{"compound": "ordered CdTe0.25Se0.75", "space_group": "R3m", "system": "Eu atom occupying a Cd lattice site, in the growth regime where the defect forms most readily", "method": "ML-r2SCAN+rVV10 with HSE06 band edges", "remark": "further charges may be stable", "energy of formation for net charge 0 with the electron chemical potential at the VBM [eV]": 1.20}
{"compound": "CdGeP2", "space_group": "I-42d", "system": "In on Cd's site, in the growth that favours it most", "method": "ML-r2SCAN with HSE06 band edges", "remark": "further charges may be stable", "energy of formation for net charge 0 with the electron chemical potential at the VBM [eV]": 1.04}
{"compound": "CsSiAsTe", "space_group": "P6_3mc", "system": "interstitial H, in the growth regime where the defect forms most readily", "method": "ML-r2SCAN+rVV10 with HSE06 band edges", "remark": "further charges may be stable", "energy of formation for net charge 0 with the electron chemical potential at the VBM [eV]": 1.58}
{"compound": "Li3Mg8Al4AgTe16", "space_group": "P-1", "system": "Te vacancy, in the growth regime where the defect forms most readily", "method": "ML-r2SCAN+rVV10 with HSE06 band edges", "remark": "further charges may be stable", "energy of formation for net charge 0 with the electron chemical potential at the VBM [eV]": 2.51}
{"compound": "KIn3Ga2Sb7P", "space_group": "R3m", "system": "Sb interstitial, in the growth regime where the defect forms most readily", "method": "ML-r2SCAN with HSE06 band edges", "remark": "further charges may be stable", "energy of formation for net charge 0 with the electron chemical potential at the VBM [eV]": 2.03}
{"compound": "GeTe", "space_group": "R3m", "system": "N on Te's site, in the growth that favours it most", "method": "ML-r2SCAN+rVV10 with HSE06 band edges", "remark": "further charges may be stable", "energy of formation for net charge 0 with the electron chemical potential at the VBM [eV]": 2.44}
{"compound": "SrMgSbF", "space_group": "P4/nmm", "system": "Al atom occupying a Mg lattice site, in the growth regime where the defect forms most readily", "method": "ML-r2SCAN with HSE06 band edges", "remark": "further charges may be stable", "energy of formation for net charge 0 with the electron chemical potential at the VBM [eV]": 0.77}
{"compound": "TiSi2-type RuAl2", "system": "B atom occupying an Al lattice site, in the growth regime where the defect forms most readily", "method": "ML-r2SCAN with HSE06 band edges", "remark": "further charges may be stable", "energy of formation for net charge 0 with the electron chemical potential at the VBM [eV]": 1.47}